1. BaPd6Sn4 (P-6m2), neutral Sn vacancy: ML-DFT-r2SCAN change in total cell magnetization due to one vacancy -0.001 μ_B
2. In2GeTe (No. 122), neutral missing tellurium atom (v_Te): ML-r2SCANh change in total cell magnetization due to one vacancy -0.002 μ_B
3. K3VO4 (Pmn21), neutral O vacancy: ML-DFT-r2SCAN change in total cell magnetization due to one vacancy -0.003 μ_B
4. antimony pentoxide (No. 59), neutral missing oxygen atom (v_O): ML-r2SCAN+rVV10 change in total cell magnetization due to one vacancy 0.002 μ_B
5. Bi3InO6 (R-3), neutral O vacancy: ML-DFT-r2SCAN change in total cell magnetization due to one vacancy 0.000 μ_B
6. RaPdSe (No. 63), neutral missing selenium atom (v_Se): ML-DFT-r2SCAN change in total cell magnetization due to one vacancy 0.000 μ_B
7. Fe2GeO (No. 122), neutral missing oxygen atom (v_O): ML-DFT-r2SCAN change in total cell magnetization due to one vacancy 0.016 μ_B
8. K2Ni3Se4 (P-1), neutral Se vacancy: ML-DFT-r2SCAN change in total cell magnetization due to one vacancy 0.002 μ_B
9. Ra3AcHf2Ge2O12 (Pn-3m), neutral O vacancy: ML-DFT-r2SCAN change in total cell magnetization due to one vacancy 0.001 μ_B
10. Mg10InSi9N20 (No. 1), neutral missing nitrogen atom (v_N): ML-DFT-r2SCAN change in total cell magnetization due to one vacancy -0.039 μ_B
11. Na2SrCaHf2SnN6 (R-3m), neutral N vacancy: ML-DFT-r2SCAN change in total cell magnetization due to one vacancy 0.004 μ_B
12. strontium tantalum oxynitride (No. 26), neutral missing nitrogen atom (v_N): ML-DFT-r2SCAN change in total cell magnetization due to one vacancy -0.001 μ_B
13. InGa7Se20 (No. 8), neutral missing indium atom (v_In): ML-r2SCAN+rVV10 change in total cell magnetization due to one vacancy 0.961 μ_B
14. Pb2CaTeO6 (No. 225), neutral missing oxygen atom (v_O): ML-DFT-HSE06 change in total cell magnetization due to one vacancy 0.000 μ_B
15. Ba4PtS3 (No. 63), neutral missing platinum atom (v_Pt): ML-DFT-HSE06 change in total cell magnetization due to one vacancy 0.014 μ_B
16. Ca15Mg6Sb4P2S12 (No. 12), neutral missing sulfur atom (v_S): ML-r2SCAN+rVV10 change in total cell magnetization due to one vacancy 0.001 μ_B
17. BaAgBiS3 (P21/m), neutral S vacancy: ML-r2SCAN+rVV10 change in total cell magnetization due to one vacancy 0.000 μ_B
18. Ti12PdAl3 (No. 123), neutral missing titanium atom (v_Ti): ML-DFT-r2SCAN change in total cell magnetization due to one vacancy 1.186 μ_B
19. W5Se2 (No. 139), neutral missing selenium atom (v_Se): ML-DFT-r2SCAN change in total cell magnetization due to one vacancy 0.003 μ_B
20. AcFeO3 (Pnma), neutral O vacancy: ML-DFT-r2SCAN change in total cell magnetization due to one vacancy 0.001 μ_B
21. Ca11As4O5 (No. 119), neutral missing oxygen atom (v_O): ML-DFT-r2SCAN change in total cell magnetization due to one vacancy 0.003 μ_B
22. Lu2Fe3O7 (Pnnm), neutral O vacancy: ML-DFT-r2SCAN change in total cell magnetization due to one vacancy 0.008 μ_B
23. Hf2GeN (P63/mmc), neutral N vacancy: ML-DFT-r2SCAN change in total cell magnetization due to one vacancy 0.000 μ_B
24. FRuAs2 (Pnma), neutral F vacancy: ML-DFT-r2SCAN change in total cell magnetization due to one vacancy 0.008 μ_B